Estimates for ideal, clean interfaces

ML-r²SCAN+rVV10 run on Ni3C(01-12) on a Li(110) substrate finished: work of separation per unit area = 2.6 J/m²
ML-r²SCAN+rVV10 run on SrPd5(11-21) on a ThIr5(0001) substrate finished: work of separation per unit area = 4 J/m²